Machine-learning estimates, not calculations

Calculations on Fm-3m SrF2(111) on R-3m B(01-12) with ML-estimated r2SCAN+rVV10 yield an ideal work of separation of 1.2 J/m².

With ML-estimated r2SCAN+rVV10, we obtain for tetragonal YSi₂(001)/tetragonal Ba₂SnO₄(001) (remark: this method failed a lab check: work of separation) an ideal work of separation of 0.9 J/m².

Calculations on the Pd₂Si(11−21)–In(101) interface with ML-estimated r2SCAN+rVV10 (remark: this method has passed no lab check, and failed one on pairs that react) yield an ideal work of separation of 1.8 J/m².

With ML-estimated r2SCAN+rVV10, we obtain for tetragonal TaMoN(001)/tetragonal Ni₂B(211) an ideal work of separation of 2.5 J/m².

Calculations on Fm-3m Pt(110) on I-4 Cu2ZnSnSe4(100) with ML-estimated r2SCAN+rVV10 (remark: this method failed a lab check: work of separation) yield an ideal work of separation of 2.5 J/m².

With ML-estimated r2SCAN+rVV10, we obtain for cubic Mg₂Ge(111)/trigonal SnSe₂(0001) an ideal work of separation of 0.7 J/m².

With ML-estimated r2SCAN+rVV10, we obtain for orthorhombic Cu₂SnTe₃(010)/tetragonal AgAlTe₂(110) (remark: this method failed a lab check: work of separation) an ideal work of separation of 0.8 J/m².

Calculations on tetragonal Mn₂Au(001)/orthorhombic AuSn₄(010) with ML-estimated r2SCAN+rVV10 yield an ideal work of separation of 2.5 J/m².

Calculations on P63/mmc Ti(10-10) on Fm-3m Co2FeSi(110) with ML-estimated r2SCAN+rVV10 yield an ideal work of separation of 4.8 J/m².

With ML-estimated r2SCAN+rVV10, we obtain for P-6m2 TaN(10-10) on Imma Zn2SnO4(001) [spinel (100)] (remark: this method failed a lab check: work of separation) an ideal work of separation of 1.8 J/m².

With ML-estimated r2SCAN+rVV10, we obtain for orthorhombic NiB(110)/cubic LaN(100) (remark: this method failed a lab check: work of separation) an ideal work of separation of 2.7 J/m².

With ML-estimated r2SCAN+rVV10, we obtain for orthorhombic Nb₂B₃(010)/orthorhombic SrSnO₃(001) (remark: this method failed a lab check: work of separation) an ideal work of separation of 3.2 J/m².

With ML-estimated r2SCAN+rVV10, we obtain for P-3m1 Co2AlSi2(11-20) on Fm-3m LaSb(100) an ideal work of separation of 1.9 J/m².

Calculations on rhombohedral PtTe(0001)/orthorhombic CoB(001) with ML-estimated r2SCAN+rVV10 yield an ideal work of separation of 1.6 J/m².

With ML-estimated r2SCAN+rVV10, we obtain for tetragonal MoSi₂(101)/hexagonal WSe₂(0001) (remark: this method failed a lab check: work of separation) an ideal work of separation of 0.4 J/m².

With ML-estimated r2SCAN+rVV10, we obtain for Pnma Ca3SiO(100) on P42/mnm MgF2(110) an ideal work of separation of 0.8 J/m².

Calculations on monoclinic Ni₃Sn₄(001)/hexagonal ZrTe(10-10) with ML-estimated r2SCAN+rVV10 yield an ideal work of separation of 0.9 J/m².

Calculations on orthorhombic Co₂Si(100)/monoclinic NbSe₃(001) with ML-estimated r2SCAN+rVV10 yield an ideal work of separation of 2.5 J/m².

Calculations on orthorhombic AlInN₂(100) [wurtzite (11-20)]/tetragonal AlGaAs₂(100) [zincblende (110)] with ML-estimated r2SCAN+rVV10 yield an ideal work of separation of 1.6 J/m².

With ML-estimated r2SCAN+rVV10, we obtain for trigonal Se(10-10)/cubic K₂O(111) an ideal work of separation of 0.4 J/m².

Calculations on cubic HfN(100)/hexagonal AuSn(10-10) with ML-estimated r2SCAN+rVV10 yield an ideal work of separation of 1.5 J/m².

Calculations on I4/mmm TiGa3(001) on I4/mcm CuAl2(101) with ML-estimated r2SCAN+rVV10 yield an ideal work of separation of 2.6 J/m².

With ML-estimated r2SCAN+rVV10, we obtain for rhombohedral NiS(11-20)/cubic VTc(111) an ideal work of separation of 3.3 J/m².

Calculations on hexagonal WC(11-20)/monoclinic LaTaO₄(001) with ML-estimated r2SCAN+rVV10 (remark: this method failed a lab check: work of separation) yield an ideal work of separation of 1.7 J/m².